Machine-learning estimates, not calculations

Compound; Theory; Remark; Work of separation [J/m2]
P6_3/mmc AlTi4N3 (0001) on a P6/mmm YGa2 (10-11) substrate; ML-r2SCAN+rVV10; -; 3.3
Pm-3m SrHg (110) on a P4_2/mnm IrO2 (100) substrate; ML-r2SCAN+rVV10; -; 2.9
P6_3/mmc Re (10-11) on a R3c ZnSnO3 (11-20) substrate; ML-r2SCAN+rVV10; this method failed a lab check: work of separation; 3.1
P63/mmc Sr(10-10) on Pm-3m MgPd(110); ML-r2SCAN+rVV10; -; 1.5
Fm-3m Au (111) on a P6_3/m Ba4Ta2O9 (0001) substrate; ML-r2SCAN+rVV10; this method failed a lab check: work of separation; 0.5
Fm-3m TiN (100) on a P4/mmm NbRu (101) substrate; ML-r2SCAN+rVV10; -; 3.3
Cmcm TaB (111) on a P4/n SrBr2 (110) substrate; ML-r2SCAN+rVV10; this method failed a lab check: work of separation; 0.8
I4/mcm Hf2Si(211) on F-43m GaN(110); ML-r2SCAN+rVV10; this method failed a lab check: work of separation; 2.8
Fm-3m SrO(100) on Fm-3m ZrO2(110); ML-r2SCAN+rVV10; -; 1
P4/nmm AgLaOS (001) on a P-4m2 AlInAs2 (112) [zincblende (110)] substrate; ML-r2SCAN+rVV10; -; 1
P-6m2 WN (10-10) on an I4/mmm Pt2Si (100) substrate; ML-r2SCAN+rVV10; -; 1.1
Pm-3m ZrIr3 (100) on a R-3c LaAlO3 (01-12) substrate; ML-r2SCAN+rVV10; this method failed a lab check: work of separation; 1.8
R-3m AgScO2 (01-12) on a Fd-3m Si (111) substrate; ML-r2SCAN+rVV10; -; 1.8
P2_1/c BaO2H2 (001) on a R-3m RbLaO2 (0001) substrate; ML-r2SCAN+rVV10; -; 0.5
Fm-3m Al (100) on a P6/mmm YB2 (11-20) substrate; ML-r2SCAN+rVV10; -; 2.3
Fm-3m ScB12 (110) on an I-42d CuGaS2 (110) substrate; ML-r2SCAN+rVV10; this method failed a lab check: work of separation; 2.1
orthorhombic perovskite-type SrSnO3 (001) with an Ir (001) overlayer; ML-r2SCAN+rVV10; this method failed a lab check: a work of adhesion's change between two substrates; 2.6
F-43m InAs (100) on an I-43m Ca4Al6O13 (100) substrate; ML-r2SCAN+rVV10; -; 0.8
P-6m2 NbN(10-10) on Pnma Ni2Si(101); ML-r2SCAN+rVV10; -; 2.2
Pmmn Cu3Al (001) on a P6_3/mmc Ti2AlN (0001) substrate; ML-r2SCAN+rVV10; -; 4.3
Fm-3m CoSi2 (111) on a Fd-3m LaRu2 (100) substrate; ML-r2SCAN+rVV10; -; 3.8
Cmcm La3TaO7(100) on P4/nmm NdSF(001); ML-r2SCAN+rVV10; -; 0.7
Fd-3m ZrMo2 (111) on a Pm-3m ScRh3 (100) substrate; ML-r2SCAN+rVV10; -; 5.6
P6_3/mmc Sr (10-10) on a Fm-3m Al (111) substrate; ML-r2SCAN+rVV10; -; 1.4
ZrO2 (001) (tetragonal zirconia type) with a Cd (0001) overlayer; ML-r2SCAN+rVV10; this method failed a lab check: a work of adhesion's change between two substrates; 0.5
I-4 Cu2ZnSnSe4 (001) on a C2/c NdB3O6 (10-1) substrate; ML-r2SCAN+rVV10; -; 0.5
Fd-3m YPt2(111) on F-43m ZnS(110); ML-r2SCAN+rVV10; this method failed a lab check: work of separation; 1.8
R-3m HgIn (11-20) on a Fm-3m Pt (111) substrate; ML-r2SCAN+rVV10; -; 2.6
I4/mmm TiGa3 (112) on a Pbcn V2C (110) substrate; ML-r2SCAN+rVV10; -; 3.9
I-42d CuAlS2 (101) on an I-42d CdSnAs2 (110) substrate; ML-r2SCAN+rVV10; -; 0.7
Pm-3m Cu3Au (100) on a P6/mmm ScB2 (0001) substrate; ML-r2SCAN+rVV10; -; 4.5
Pm-3n Mo3Ga (111) on a Pm-3n W (111) substrate; ML-r2SCAN+rVV10; -; 6.3